A fitted model's guesses for known or invented materials (not simulated directly).

ML-r2SCAN with HSE06 band edges run on PbTiO4 (space group Cmm2), hydrogen interstitial defect (H_i) (remark: further charges may be stable) finished: (0/1+) charge transition level above the VBM = 2.39 eV
ML-HSE06 hybrid DFT run on InSbS3 (space group Pnma), V on In's site (remark: further charges may be stable) finished: (0/1+) charge transition level above the VBM = 0.40 eV
ML-r2SCAN+rVV10 with HSE06 band edges run on La3CuSnSe7 (space group P63), zirconium-for-lanthanum substitution (ZrLa) (remark: further charges may be stable) finished: (0/1+) charge transition level above the VBM = 1.65 eV
ML-HSE06 hybrid DFT run on calcium metavanadate (space group C2/m), zirconium-for-vanadium substitution (Zr_V) (remark: further charges may be stable) finished: (0/1+) charge transition level above the VBM = 1.46 eV
ML-r2SCAN with HSE06 band edges run on Sr3As2S6 (space group R3c), native sulfur interstitial (S_i) (remark: further charges may be stable) finished: (0/1+) charge transition level above the VBM = 0.55 eV
ML-DD-RSH-CAM run on Ga7AlP8 (space group F-43m), P vacancy (remark: further charges may be stable) finished: (0/1+) charge transition level above the VBM = 1.35 eV
ML-r2SCAN with HSE06 band edges run on IrSbSe (space group P213), nitrogen-for-selenium substitution (NSe) (remark: further charges may be stable) finished: (0/1+) charge transition level above the VBM = 0.36 eV
ML-r2SCAN with HSE06 band edges run on LiMgPO4 (space group P21/c), interstitial Mg (remark: further charges may be stable) finished: (0/1+) charge transition level above the VBM = 5.78 eV
ML-r2SCAN with HSE06 band edges run on Ca3Mg3Al4O12 (space group P1), antisite aluminum on the calcium sublattice (AlCa) (remark: further charges may be stable) finished: (0/1+) charge transition level above the VBM = 5.01 eV
ML-r2SCAN with HSE06 band edges run on MgInFeO4 (space group R3m), In on Mg's site (remark: further charges may be stable) finished: (0/1+) charge transition level above the VBM = 3.23 eV
ML-DD-RSH-CAM run on CaTiTeO6 (space group P312), native tellurium interstitial (Te_i) (remark: further charges may be stable) finished: (0/1+) charge transition level above the VBM = 4.58 eV
ML-HSE06 hybrid DFT run on Cd3ZnTe4 (space group P-43m), vanadium-for-zinc substitution (remark: further charges may be stable) finished: (0/1+) charge transition level above the VBM = 0.66 eV
ML-r2SCAN with HSE06 band edges run on MgS (space group F-43m), Cl on S's site (remark: further charges may be stable) finished: (0/1+) charge transition level above the VBM = 4.25 eV
ML-DD-RSH-CAM run on Y4Hf3O12 (space group P-1), Tc on Hf's site (remark: further charges may be stable) finished: (0/1+) charge transition level above the VBM = 2.78 eV
ML-HSE06 hybrid DFT run on CdS (space group F-43m), In on Cd's site (remark: further charges may be stable) finished: (0/1+) charge transition level above the VBM = 2.09 eV
ML-HSE06 hybrid DFT run on bismuth(III) telluride (space group R-3m), hydrogen interstitial defect (H_i) (remark: further charges may be stable) finished: (0/1+) charge transition level above the VBM = 0.76 eV
ML-r2SCAN with HSE06 band edges run on In3AlO6 (space group R-3), cerium-for-aluminum substitution (CeAl) (remark: further charges may be stable) finished: (0/1+) charge transition level above the VBM = 2.83 eV
ML-HSE06 hybrid DFT run on magnesium carbonate (space group R-3c), calcium-for-magnesium substitution (CaMg) (remark: further charges may be stable) finished: (0/1+) charge transition level above the VBM = 0.89 eV
ML-r2SCAN with HSE06 band edges run on Sr2AlAsO6 (space group Fm-3m), missing oxygen atom (VO) (remark: further charges may be stable) finished: (0/1+) charge transition level above the VBM = 2.35 eV
ML-r2SCAN with HSE06 band edges run on quicklime (space group Fm-3m), fluorine-for-oxygen substitution (FO) (remark: further charges may be stable) finished: (0/1+) charge transition level above the VBM = 5.31 eV
ML-r2SCAN with HSE06 band edges run on MgZn3Se4 (space group P-43m), samarium-for-zinc substitution (SmZn) (remark: further charges may be stable; 4f levels left out) finished: (0/1+) charge transition level above the VBM = 2.63 eV
ML-r2SCAN with HSE06 band edges run on Rb2Mg2W3O12 (space group P213), native oxygen interstitial (O_i) (remark: further charges may be stable) finished: (0/1+) charge transition level above the VBM = 1.36 eV
ML-HSE06 hybrid DFT run on TiCoBi8SbF12 (space group P212121), S on F's site (remark: further charges may be stable) finished: (0/1+) charge transition level above the VBM = 0.33 eV
ML-r2SCAN with HSE06 band edges run on Zn3InGaO6 (space group R3m), hydrogen interstitial defect (H_i) (remark: further charges may be stable) finished: (0/1+) charge transition level above the VBM = 2.78 eV